# Learned estimates of DFT results (not calculations)

According to ML-r²SCAN+rVV10, Cl4F2RuTl2 (100) [C2/m] (from the bulk band edges) has an ionization energy of 6.05 eV.